Estimates for ideal, clean interfaces

Formula, Theory, Remark, Interfacial work of separation [J/m²]
I4/m Ti5Se4(110) on P63/mmc Sr(10-10), surrogate r2SCAN+rVV10, -, 1.23
trigonal Ta₂C(0001)/hexagonal MoC(112̄0) stack, surrogate r2SCAN+rVV10, -, 5.32
orthorhombic MoO₃(100)/cubic ScPtSb(110) stack, surrogate r2SCAN+rVV10, -, 1.37
Pm-3n V3Si(110) on P-3m1 SnS2(0001), surrogate r2SCAN+rVV10, this method failed a lab check: work of separation, 4.47
La(001) bonded to CaSnO₃(001) (orthorhombic perovskite type), surrogate r2SCAN+rVV10, this method failed a lab check: a work of adhesion's change between two substrates, 3.19
cubic SrTl(111)/body-centered tetragonal In(110) stack, surrogate r2SCAN+rVV10, -, 1.39
P6/mmm NbAu2(10-10) on Fddd RuAl2(001), surrogate r2SCAN+rVV10, this method failed a lab check: work of separation, 3.78
P63/mmc GaS(0001) on P42/nmc HgI2(001), surrogate r2SCAN+rVV10, -, 0.18